Neural-network predictions for known or invented materials:

interface of GaAsP (68.75% P) with indium phosphide, (001) orientation, at the in-plane lattice constant of Al0.75Ga0.25P; ML-HSE06 + SOC (remark: this method failed a lab check); conduction band discontinuity ΔE_c (positive if higher in InP): -0.55 eV
interface of GaAsSb (75% Sb) with indium arsenide, (001) orientation, at the in-plane lattice constant of InAs; ML-HSE06 + SOC (remark: this method failed a lab check); conduction band discontinuity ΔE_c (positive if higher in InAs): -0.60 eV
CdSe/Al0.6875Ga0.3125As on In0.375Al0.625As(001); ML-HSE06 + SOC (remark: this method failed a lab check); conduction band discontinuity ΔE_c (positive if higher in Al0.6875Ga0.3125As): 0.97 eV
interface of AlGaN (6.25% Al) with In0.0625Al0.625Ga0.3125N, (0001) orientation, at the in-plane lattice constant of In0.1875Ga0.8125N; ML-HSE06 + SOC (remark: this method failed a lab check); conduction band discontinuity ΔE_c (positive if higher in In0.0625Al0.625Ga0.3125N): 0.46 eV
interface of aluminum phosphide with GaAsP (87.5% P), (001) orientation, at the in-plane lattice constant of Al0.0625Ga0.9375P; ML-HSE06 + SOC (remark: this method failed a lab check); conduction band discontinuity ΔE_c (positive if higher in GaAs0.125P0.875): 0.61 eV
interface of GaAsSb (56.25% Sb) with AlGaAs (50% Al), (001) orientation, at the in-plane lattice constant of InP; ML-HSE06 + SOC (remark: this method failed a lab check); conduction band discontinuity ΔE_c (positive if higher in Al0.5Ga0.5As): 0.19 eV
Ge/AlP on GaAs(001); ML-HSE06 + SOC (remark: this method failed a lab check); conduction band discontinuity ΔE_c (positive if higher in AlP): -0.44 eV
interface of AlGaAs (43.75% Al) with GaAsSb (50% Sb), (001) orientation, at the in-plane lattice constant of Si; ML-HSE06 + SOC (remark: this method failed a lab check); conduction band discontinuity ΔE_c (positive if higher in GaAs0.5Sb0.5): -0.05 eV
interface of InGaAs (25% In) with InAsP (62.5% P), (001) orientation, at the in-plane lattice constant of GaAs; ML-HSE06 + SOC (remark: this method failed a lab check); conduction band discontinuity ΔE_c (positive if higher in InAs0.375P0.625): -0.07 eV
interface of silicon with SiGe (53.125% Ge), (001) orientation, at the in-plane lattice constant of Si0.25Ge0.75; ML-HSE06 + SOC (remark: this method failed a lab check); conduction band discontinuity ΔE_c (positive if higher in Si0.46875Ge0.53125): 0.47 eV
interface of In0.1875Al0.8125As0.1875P0.8125 with AlAsP (75% P), (110) orientation, at the in-plane lattice constant of GaAs; ML-HSE06 + SOC (remark: this method failed a lab check); conduction band discontinuity ΔE_c (positive if higher in AlAs0.25P0.75): -0.12 eV
interface of indium phosphide with CdMgSe (12.5% Cd), (001) orientation, at the in-plane lattice constant of In0.625Al0.375As; ML-HSE06 + SOC (remark: this method failed a lab check); conduction band discontinuity ΔE_c (positive if higher in Cd0.125Mg0.875Se): 0.64 eV
interface of cadmium selenide with ZnMgSe (18.75% Zn), (001) orientation, at the in-plane lattice constant of ZnTe; ML-HSE06 + SOC (remark: this method failed a lab check); conduction band discontinuity ΔE_c (positive if higher in Zn0.1875Mg0.8125Se): 1.11 eV
interface of AlAsSb (37.5% Sb) with GaAsSb (31.25% Sb), (001) orientation, at the in-plane lattice constant of GaP; ML-HSE06 + SOC (remark: this method failed a lab check); conduction band discontinuity ΔE_c (positive if higher in GaAs0.6875Sb0.3125): 0.43 eV
interface of aluminum nitride with In0.25Al0.5Ga0.25N, (0001) orientation, at the in-plane lattice constant of GaN; ML-HSE06 + SOC (remark: this method failed a lab check); conduction band discontinuity ΔE_c (positive if higher in In0.25Al0.5Ga0.25N): -1.51 eV
interface of InAlAs (43.75% In) with Zn0.125Cd0.6875Mg0.1875Se, (001) orientation, at the in-plane lattice constant of InP; ML-HSE06 + SOC (remark: this method failed a lab check); conduction band discontinuity ΔE_c (positive if higher in Zn0.125Cd0.6875Mg0.1875Se): -0.48 eV